Task: estimate the ML-r²SCAN result for Rh2Sn on ZnTe(110).
Answer: specific interfacial energy 0.82 J/m2